| Crystal | Symmetry | Case | Method | Result |
|---|---|---|---|---|
| (102) sulphuric acid surface | P2₁/c | from the bulk band edges | ML-r²SCAN | ionization energy 9.0 eV |
| Pb₂WO₅ | C2/m | - | ML-r²SCAN | r2SCAN-calculated ε_inf 4.2 |
| (120) Sr₂AlSbO₅ surface | Pna2₁ | - | an ML model of the study of adsorption in HSE06 (starting from r2SCAN's structures) | adsorption energy E_ads of NH₃ calculated with the HSE06 hybrid functional -1.1 eV |
| Sn2Te6PtRh | P21 | - | ML-HSE | predicted energy band gap 0.0 eV |